NaLi₂Zr₃H₃F₁₈ in P1 by ML-r²SCAN => heat of formation -3.32 eV per atom
Ta₄W₄Ir in I4/mmm by ML-r²SCAN => heat of formation -0.23 eV per atom